Estimated by a model fitted to DFT

When P63/mmc RhTe(10-10) on P6/mmm VB2(10-11) is calculated with surrogate r2SCAN+rVV10, the work of separation is 1.57 J/m². We ran surrogate r2SCAN+rVV10 on the D03 LaMg3(110)/hexagonal Nb4AlC3(0001) interface and found that its work of separation is 2.8 J/m². When the C15 HfMo2(111)/rhombohedral CaSnF6(01-12) interface is calculated with surrogate r2SCAN+rVV10 (remark: this method failed a lab check: work of separation), the work of separation is 2.49 J/m². We ran surrogate r2SCAN+rVV10 on the cubic V3Sb(110)/tetragonal AlInAs2(112) [zincblende (110)] interface (remark: this method failed a lab check: work of separation) and found that its work of separation is 3.35 J/m².